Estimates, from a fitted model

# ML-estimated band gap energy [eV]; ML-estimated highest optical phonon frequency [THz]; ML-estimated formation enthalpy [eV/atom]; ML-estimated thermal conductivity κ [W/(m K)]
AgH2O5VZn 2.6 62 -1.5 1.2
Nd8Bi2O15 3.2 18 -3.2 1.3
BiRbTe2 [#1] 0.48 3.8 -0.60 0.63
Cd0.3Sr0.7O 3.5 13 -2.5 3.0
AlAs0.8P0.2 2.1 13 -0.65 26
LiBr0.5Cl0.5 7.8 6.6 -2.0 1.7
RbS6Ta 2.1 16 -0.9 1.1
RhSb0.9Re0.1O4 1.9 24 -1.4 12